# Neural-network predictions for known or invented materials

| Crystal | Symmetry | Theory | Volume-normalised absorption cross-section of a small spherical particle in water over 400–700 nm [μm²/μm³] |
|---|---|---|---|
| Al6In2Sn | P42/mnm | ML-r2SCAN | 2.87 |
| orthorhombic Ba<sub>2</sub>GeSi<sub>2</sub> | Immm, no. 71 | ML-r2SCAN | 14.3 |
| Ta4PtCSe | #156 | ML-r2SCAN | 13.6 |
| hexagonal SrYIn | P6<sub>3</sub>/mmc, no. 194 | ML-r2SCAN | 22.9 |
| monoclinic Nb<sub>4</sub>V<sub>7</sub>Cu<sub>2</sub>Mo<sub>4</sub> | P2/m, no. 10 | ML-r2SCAN | 11.0 |
| Ca3NbC | Pmc21 | ML-r2SCAN | 38.9 |
| monoclinic Sc<sub>12</sub>Ge<sub>2</sub>MoRh<sub>15</sub> | Cm, no. 8 | ML-r2SCAN | 15.8 |
| rhombohedral Th<sub>3</sub>Ni<sub>3</sub>Bi<sub>4</sub> | R3m, no. 160 | ML-r2SCAN | 10.3 |